{"compound": "C2/m TiO(20-1) on Pnma La2TiO5(001), fit 2", "method": "ML-r²SCAN+rVV10", "remark": "this method failed a lab check", "work of separation [J/m²]": 1.77}
{"compound": "CsSbSe2", "space_group": "P-1", "method": "ML-DFT-r2SCAN", "mean lattice thermal conductivity with one isotope of each element at 300 K by the Boltzmann equation in r2SCAN [W/(m K)]": 0.46}
{"compound": "triclinic Ca2Y2O5", "space_group": "P-1, #2", "method": "ML-DFT-HSE06", "predicted band gap [eV]": 5.46}
{"compound": "monoclinic Na2P2S6", "space_group": "P2_1/m, #11", "method": "ML-r²SCAN+rVV10", "shear modulus [GPa]": 6.8}
{"compound": "In0.25Al0.25Ga0.5As/Al0.5625In0.4375As heterostructure, (001) orientation, at the in-plane lattice constant of GaAs", "method": "ML-HSE06 with spin–orbit coupling", "remark": "this method failed a lab check", "hole barrier from the first layer into the second [eV]": 0.12}
{"compound": "rhombohedral SeO3", "space_group": "R-3c, #167", "method": "ML-DFT-r2SCAN", "hole mass [m_e]": 2.86}
{"compound": "rhombohedral VCu3Mg2O6", "space_group": "R-3c, #167", "method": "ML-DFT-HSE06", "predicted band gap [eV]": 1.72}
{"compound": "Nb3Au/CdSe (000-1) interface", "method": "ML-DFT-r2SCAN", "interface energy [J/m²]": 0.34}
{"compound": "orthorhombic Sb2Ge3Se8", "space_group": "Pbam, #55", "system": "germanium self-interstitial", "method": "ML-r²SCAN with HSE06 band edges", "remark": "further charges may be stable", "transition level above valence band (+1/0) [eV]": 0.94}
{"compound": "monoclinic C4H8Cl2TaO3", "space_group": "P2, #3", "method": "ML-r²SCAN+rVV10", "bulk modulus [GPa]": 13.2}
{"compound": "rhombohedral ZnSn(GaO3)2", "space_group": "R-3, #148", "system": "(0001) facet", "method": "ML-DFT-r2SCAN", "ionization potential [eV]": 7.09}
{"compound": "monoclinic Rb3Cu2IBr4", "space_group": "P2_1/m, #11", "method": "ML-r²SCAN+rVV10", "shear modulus [GPa]": 7.7}